Provenance: each value below was estimated by a machine-learned model emulating the named method, and none was calculated or measured. Some random noise has been added.

Density functional theory with surrogate HSE06 puts the incremental binding energy (separate cluster and interstitial minus the combined complex, all neutral) for an interstitial H atom held at the vacancy-centred Ge3V cluster in Si (Fd-3m) at 2.8 eV.
The surrogate r2SCAN+rVV10 value of the impurity-modified work of separation for Pb(001) on Sn-ended Zr2SnC(0001) (211 MAX structure) with C impurities at 7.3e14 cm⁻² between them (remark: this method has passed no lab check, and failed one on pairs that react) is about 1.05 J/m2.
If surrogate HSE06 is used for B on the Si sublattice immediately neighbouring one Ru atom in an interstitial position in silicon, the resulting association energy (energy released on pairing, with all species neutral) is about 1.49 eV.
Surrogate HSE06 binding energy (separated minus paired, all defects neutral) for Si on the Cd sublattice and O at a site normally held by Te on neighbouring sites in zinc-blende CdTe: 1.4 eV.
The surrogate r2SCAN+rVV10 data give the relaxed separation work for a film of Ni(001) on rock salt-type TiN(001) with an amount of F equivalent to 0.46 ML at the interface (remark: this method has passed no lab check, and failed one on pairs that react) as 1.0 J/m2.
